Estimates, from a fitted model

For each compound: ML-estimated band-gap energy [eV]; ML-estimated zero-frequency dielectric constant
potassium rubidium telluride K1.84Rb0.16Te, 2.42, 5.9
calcium strontium oxide CaSr5O6, 5.57, 15
Zn0.9Ca0.1Sb2O6, 3.50, 12
strontium zirconium hafnium nitride SrZr0.02Hf0.98N2, 1.68, 100
EuBaSiS4, 2.50, 11
MnSnSe3 [Pnma], 1.09, 19
Bi2MoF7, 2.32, 18
Yb1.9Ti2In0.1O7, 3.47, 44
BaCu2Ge0.2Sn0.8Se4, 1.60, 12
barium copper bismuth sulfide BaCuBiS3 [Cmcm], 1.29, 25
DyH3Ge3O6, 3.68, 11
rubidium indium oxide RbInO2 [R-3m], 3.69, 11
KBaScF6 [Fd-3m], 8.65, 9
rubidium terbium telluride RbTbTe2, 2.24, 11
AgPSeO, 2.29, 15
MgSO3, 6.81, 6.3
Ga(BrO3)3, 4.85, 7.7
ZnInGa0.2Al0.8S4 [I-4], 3.40, 9
Hg3Cl0.2S1.8I2, 2.29, 16
CrBa2O5, 1.86, 12
LaMgPO, 2.11, 20
sodium niobium arsenide Na7NbAs4, 1.27, 11
Cu2IF·H2O, 2.36, 6.9
barium strontium silver arsenide Ba0.25Sr0.75AgAs, 0.58, 21
Ba2MgSe3, 3.11, 12
Li9NbTe3P4O17, 3.16, 8
Na3Sb0.8As0.2S4, 2.83, 11
rubidium zirconium copper phosphide RbZrCuP3, 0.71, 17
Nd2Ge0.34Bi1.66O7, 3.03, 27
Ag2Ga2GeS6, 2.73, 9
barium tantalum gallium oxide Ba2TaGaO6, 4.32, 23
SbRuO4, 1.30, 14